Machine-learning estimates, not calculations

Q: What does estimated r²SCAN+rVV10 give for rhombohedral NiS(02-21) on cubic PtAl(110)?
A: The work of separation is 1.94 J/m².

Q: What does estimated r²SCAN+rVV10 give for C2/m BaBiO3(001) on P-3m1 Mg3Nb6O11(0001)?
A: The work of separation is 2.44 J/m².

Q: What does estimated r²SCAN+rVV10 give for cubic NbO(100) on orthorhombic BaTiO₃(100) (remark: this method failed a lab check: work of separation)?
A: The work of separation is 3.91 J/m².

Task: estimate the estimated r²SCAN+rVV10 result for F-43m CdTe(111)B on P63/mmc BN(0001).
Answer: work of separation 0.32 J/m²

Q: What does estimated r²SCAN+rVV10 give for Fm-3m HoN(100) on Fm-3m LiBr(100)?
A: The work of separation is 0.4 J/m².

Task: estimate the estimated r²SCAN+rVV10 result for Ta(110) on a ReB₂(11−20) (rhenium diboride structure) substrate (remark: this method has passed no lab check, and failed one on pairs that react).
Answer: work of separation 5.77 J/m²

Task: estimate the estimated r²SCAN+rVV10 result for CuAu(101) on a HfO₂(210) (polar orthorhombic hafnia structure) substrate (remark: this method failed a lab check: a work of adhesion's change between two substrates).
Answer: work of separation 1.03 J/m²

Task: estimate the estimated r²SCAN+rVV10 result for hexagonal Ti₅Si₃(10-11) on L12 VRh₃(110).
Answer: work of separation 5.06 J/m²

Q: What does estimated r²SCAN+rVV10 give for cubic SrHg(110) on rhombohedral KYS₂(0001) (remark: this method failed a lab check: work of separation)?
A: The work of separation is 0.46 J/m².

Q: What does estimated r²SCAN+rVV10 give for CsCl-type ThTe(110) on tetragonal ZnF₂(110) (remark: this method failed a lab check: work of separation)?
A: The work of separation is 1.43 J/m².

Task: estimate the estimated r²SCAN+rVV10 result for R-3m Bi4Se3(0001) on I41/amd YSi2(103).
Answer: work of separation 0.54 J/m²

Task: estimate the estimated r²SCAN+rVV10 result for rhombohedral UO₂F₂(0001) on rhombohedral Cs₂O(0001).
Answer: work of separation 0.77 J/m²